Estimated by a model fitted to DFT

compound	functional	remark	work of separation [J/m2]
P42/mnm TaO2(110) on R-3m NaLuS2(0001)	ML-estimated r²SCAN+rVV10	this method failed a lab check: work of separation	0.57
RbHoSe$_2$(11$\bar{2}$0) deposited on RbTmS$_2$(0001)	ML-estimated r²SCAN+rVV10	-	0.28
LaNi$_2$(111) deposited on AgI(111)B	ML-estimated r²SCAN+rVV10	this method failed a lab check: work of separation	1.6
Re(10$\bar{1}$0) deposited on Dy(0001)	ML-estimated r²SCAN+rVV10	-	4.02